Estimates from a network trained on simulations for known or invented materials

When rhombohedral Pt3Te4(0001) on a hexagonal LiO(10-10) substrate is calculated with ML-r2SCAN+rVV10 with HSE06 band edges (remark: this method failed a lab check), the n-SBH is 3.24 eV.